At ambient conditions the ML-estimated rigidity modulus of Si2Pt3Br6O22 is 26.1 GPa.